Compound	Symmetry	System	Functional	Defect formation energy E_form of a closely spaced antisite pair [eV]
Fe3Sn	P63/mmc	Fe_Sn + Sn_Fe antisite pair, charge: 0	ML-r2SCAN	1.94
SrSc2Pd3	P4/mmm	Sr_Pd + Pd_Sr antisite pair, charge: 0	ML-r2SCAN	2.87
Rb2LiSb	Cmcm	Sb_Li + Li_Sb antisite pair, charge: 0	ML-r2SCAN	2.41
GaSb(P2O7)2	Pna21	Ga and Sb on each other's sites, charge: 0	ML-r2SCAN	1.24
Na6BaO4	P42/nmc	Na_Ba + Ba_Na antisite pair, charge: 0	ML-r2SCAN	1.15
perovskite SrOsO3	Pnma	Os_Sr + Sr_Os antisite pair, charge: 0	ML-r2SCAN	5.01
CaNiAs	P-6m2	Ca_Ni + Ni_Ca antisite pair, charge: 0	ML-r2SCAN	3.92
Nb3As2	P4/m	As_Nb + Nb_As antisite pair, charge: 0	ML-r2SCAN	4.74
YZr5In6	Immm	Zr_In + In_Zr antisite pair, charge: 0	ML-r2SCAN	1.05
Pd5Bi4	C2/m	Pd_Bi + Bi_Pd antisite pair, charge: 0	ML-r2SCAN	1.71
Sr2Zr7O16	R-3	Sr and Zr on each other's sites, charge: 0	ML-r2SCAN	2.30
Sn3(NO4)F3	R3	F_O + O_F antisite pair, charge: 0	ML-r2SCAN	0.88
Na3AuO2	Ibam	Au_Na + Na_Au antisite pair, charge: 0	ML-r2SCAN	1.86
ordered AlSb0.125As0.875	F-43m	As_Sb + Sb_As antisite pair, charge: 0	ML-r²SCAN+rVV10	-0.32
yttrium tantalate	P2/c	Y_Ta + Ta_Y antisite pair, charge: 0	ML-r2SCAN	2.56
Sc2ClFe3	P63/mmc	Cl_Fe + Fe_Cl antisite pair, charge: 0	ML-r2SCAN	2.21
SiTaSe2	P63/mmc	Si_Ta + Ta_Si antisite pair, charge: 0	ML-r2SCAN	3.58
B4Ge	R-3m	B_Ge + Ge_B antisite pair, charge: 0	ML-r2SCAN	2.29
CoZr4S8	C2/m	Co_Zr + Zr_Co antisite pair, charge: 0	ML-r2SCAN	1.60
AlNbN2	P63mc	Al_Nb + Nb_Al antisite pair, charge: 0	ML-r2SCAN	2.18
La6TeO12	R-3	La_Te + Te_La antisite pair, charge: 0	ML-r2SCAN	2.52
VNi	Cmmm	Ni–V antisite pair, charge: 0	ML-r2SCAN	0.96
Ba3Li2UW5O22	P21	Li_W + W_Li antisite pair, charge: 0	ML-r2SCAN	3.12
AgCd2AlSe4	I-42m	Ag_Cd + Cd_Ag antisite pair, charge: 0	ML-r²SCAN+rVV10	0.32